Surrogate-model predictions

{"compound": "bixbyite In2O3", "space_group": "Ia-3", "system": "scandium replacing an indium atom next to a V_In vacancy", "method": "ML-predicted HSE06", "remark": "shallow levels aren't counted", "transition level below conduction band (+1/0) [eV]": 1.58}
{"compound": "HfZrO4", "space_group": "Pc", "system": "Sr_Zr-W_Hf complex, an ordered alloy", "method": "ML-predicted HSE06", "remark": "shallow levels aren't counted", "ε(-4/-5) measured down from the conduction band edge [eV]": 0.3}
{"compound": "rutile SnO2", "system": "Ta-on-Sn substitution as a nearest neighbour of substitutional Na on the Sn site", "method": "estimated HSE06", "remark": "shallow levels aren't counted", "charge transition level (0/-1) below the conduction band minimum [eV]": 1.98}
{"compound": "molybdenite (MoS2)", "space_group": "P63/mmc", "system": "nearest-neighbor pair of a lithium atom at an interstitial site and an aluminum atom occupying a molybdenum site", "method": "ML-predicted HSE06", "remark": "shallow levels aren't counted", "ε(-1/-2) measured down from the conduction band edge [eV]": 0.9}
{"compound": "HfSiO4", "space_group": "I41/amd", "system": "substitutional Cu on the Si sublattice beside C at a Si site", "method": "ML-predicted HSE06", "remark": "shallow levels aren't counted", "transition level below conduction band (0/-1) [eV]": 5.64}
{"compound": "monoclinic HfO2", "space_group": "P21/c", "system": "nearest-neighbour configuration of Cu at a site normally held by Hf and substitutional P on the Hf site", "method": "estimated HSE06", "remark": "shallow levels aren't counted", "transition level below conduction band (+2/+1) [eV]": 5.36}
{"compound": "α-quartz SiO2", "system": "interstitial O directly beside the Cu_i defect", "method": "ML-HSE06", "remark": "shallow levels aren't counted", "transition level below conduction band (+2/+1) [eV]": 7.04}
{"compound": "zinc-blende ZnTe", "system": "Ag on Zn's site next to Mo on Zn's site", "method": "ML-HSE06", "remark": "shallow levels aren't counted", "-1/-2 thermodynamic level below the CBM [eV]": 0.01}